Estimates for ideal, clean interfaces

1. Fe4N(111)/Ru(0001): ML-r2SCAN+rVV10 separation work 5.45 J/m²
2. Zr5Ge3(0001)/ZrCl2(0001): ML-r2SCAN+rVV10 (remark: this method failed a lab check: work of separation) separation work 0.58 J/m²
3. MoSi2(110)/Pd13Te3(111): ML-r2SCAN+rVV10 separation work 3.53 J/m²
4. Ti(10-11)/orthorhombic perovskite BaTiO3(100): ML-r2SCAN+rVV10 (remark: this method failed a lab check: work of separation) separation work 3.46 J/m²